Estimates, from a fitted model

# ML-estimated thermal conductivity κ [W/(m K)]; ML-estimated melting point [kelvin]; ML-estimated atomic volume [Å³]; ML-estimated bulk modulus [GPa]
CuCo0.14Sn1.86S4 1.32 1017 20.9 62
HfCoSb0.96P0.04 10.8 1982 18.24 150
Re3N4 22.6 1897 10.81 290
Cs2Ti0.97Sn0.03Br6 0.449 867 34.1 12
Fe2MoO5 2.54 1434 12.38 100
Zr0.93Se1.4S0.6 5.4 1538 24.3 38
Ba2Cs2S3O12 1.14 1117 17.26 32
Ge0.78Sn0.22S (Pnma, #62) 1.05 872 21.6 37
BiNiEr3S7 0.96 1585 20.9 71
Ag9N22Sn3Zr6 3.50 1393 12.72 150
Eu2GeO5 3.96 1963 14.18 110
Ba8S3Cl2O24 1.33 1249 16.04 54
SiAg2Te4Hg (I-4, #82) 0.55 924 30.2 40
Rh0.67Se1.95Pt0.05 3.16 1233 19.44 100
MnSi2 (P6_222, #180) 10.6 1546 12.05 160
EuBe2Bi2 6.1 1287 24.3 45
MgFe2Si2O7 3.01 1564 10.48 140
Ga4Dy6Ba9Cl6O21 2.04 1896 17.59 90
La1.75Nd0.25Ga0.33SbS5 0.77 1407 23.9 55
SbPSe3 0.95 730 26.3 28
Mo3Hf6SiO20 3.88 2030 11.48 210
Sr2MgTe3 1.74 1635 33.3 38
TlFe1.5AgPd0.5 13.8 1037 16.53 100
InCs3As2 0.63 908 41.0 15